Formula & Space group & System & Theory & Remark & Result \\
\hline
intermetallic Ti$_{7}$Ni$_{2}$Zn & P4/mmm, #123 & - & ML-r2SCAN & - & bulk modulus 133 GPa \\
BaSr$_{2}$Ca$_{9}$O$_{12}$ (barium strontium calcium oxide) & P6$_{3}$/mmc, #194 & - & ML-r2SCAN and r2SCAN+rVV10 & - & static dielectric constant 15.9 \\
Ba$_{2}$GaNbO$_{6}$ (barium gallium niobium oxide) & Fm$\bar{3}$m, #225 & H interstitial defect & ML-HSE06 & further charges may be stable & transition level above valence band (0/-1) 4.32 eV \\
DyAg₂InO₄ & #4 & - & ML-r2SCAN & without LO-TO splitting & highest zone-center phonon 612 cm⁻¹ \\
Li₂TlPSe₄ & #121 & - & ML-r2SCAN & - & electronic permittivity by r2SCAN 6.52 \\
amorphous Pr0.6Ta0.4O1.9 on Ga2AsP & - & - & ML-r2SCAN with hybrid band edges & a learned potential made the glass; this method failed a lab check; 4f levels left out & electron barrier 1.48 eV \\
CuAlSnSe4 & I-4 & - & ML-r2SCAN & - & static dielectric constant 10.7 \\
In$_{0.875}$Al$_{0.125}$As$_{0.5625}$P$_{0.4375}$/In$_{0.1875}$Ga$_{0.8125}$As$_{0.875}$P$_{0.125}$ interface grown on Ge(110) & - & - & ML-HSE06 + spin-orbit coupling & this method failed a lab check & electron barrier from the first layer into the second 0.12 eV \\